amorphous Ge58Te24Se18 by ML-DFT (r2SCAN) (remark: a learned potential made the glass) → static dielectric constant 26.0
InCaF5 in C2/c, calcium-on-indium antisite (Ca(In)), defect formation energy minimized over growth conditions by ML-r2SCAN with HSE06 band edges (remark: further charges may be stable) → defect formation enthalpy with the Fermi energy at midgap 0.42 eV
BeTe(110) covered by Pd3Pb by ML-DFT (r2SCAN) → interfacial energy σ 0.59 J/m^2
La4SnSbN in Cmcm by ML-DFT (r2SCAN) (remark: without LO-TO splitting) → highest-frequency Γ mode without LO–TO splitting 358 cm⁻¹
C10H19NO6 in P1, (10-1) slab, from the bulk band edges by ML-DFT (r2SCAN) → ionisation energy 5.91 eV
SrGe on AlGaSb2(001) by ML-DFT (r2SCAN) → interfacial energy σ -0.29 J/m^2
PtNi2Ga2Mn in P4/mmm by ML-DFT (r2SCAN) → bulk modulus K 166 GPa
amorphous Ir47Si23B16Ni14 by ML-DFT (r2SCAN) (remark: a learned potential made the glass) → mass per unit volume 13.33 g/cm3
Be2ZnPSiN5 in C222, (150) surface by ML-DFT (r2SCAN) → surface energy 2.47 J/m^2
AuK5O2Se in P4/mmm, (001) slab by an ML model of the study of adsorption in HSE06+D4 (starting from r2SCAN's structures) → HSE06-D4 Ead of S -0.73 eV
amorphous Si0.78La0.22O0.52N0.92 by ML-r2SCAN+rVV10 (remark: a learned potential made the glass) → Young modulus 141 GPa
MnIn2Te2Ru2O13 in Cmmm, absolute temperature 300 K by ML-DFT (r2SCAN) → isotopically pure κph 11.3 W/(m·K)
Rh2YGe2 in P4/mmm, (104) slab by ML-RPBE → RPBE-calculated adsorption energy E_ads for OH -0.78 eV
Fm-3m Cu(111) on Aea2 Si2CN4(100) by ML-r2SCAN+rVV10 with HSE06 band edges (remark: this method failed a lab check) → n-type barrier height 3.36 eV
calcium zirconium sulfide in Pnma, niobium-on-zirconium substitution (Nb(Zr)) by ML-DD-RSH-CAM (remark: further charges may be stable) → acceptor ionization energy (0/−1) 1.74 eV
amorphous Al2O3-La2O3-Ta2O5 (30 mol% La2O3 and 26 mol% Ta2O5, balance Al2O3) by ML-DFT (r2SCAN) (remark: a learned potential made the glass) → energy of formation -3.30 eV atom⁻¹